amorphous SiO2/HfO2 with an oxide layer of 75% Be and 25% Gd by ML-r²SCAN (remark: a learned potential made the glass; this method failed a lab check; the HfO2 is largely crystalline) → ΔVt -0.089 V
amorphous SiO$_2$/HfO$_2$ with a mixed-oxide dipole layer (75% Ge, 25% C) by ML-r²SCAN (remark: a learned potential made the glass; this method failed a lab check; the HfO2 is largely crystalline) → ΔVt -0.186 V
amorphous SiO$_2$/HfO$_2$ with a mixed-oxide dipole layer (50% Be, 50% Ge) by ML-r²SCAN (remark: a learned potential made the glass; this method failed a lab check; the HfO2 is largely crystalline) → ΔVt 0.089 V
RbO_x-inserted amorphous SiO$_2$/HfO$_2$ by ML-r²SCAN (remark: a learned potential made the glass; this method failed a lab check; the HfO2 is largely crystalline) → ΔVt -2.192 V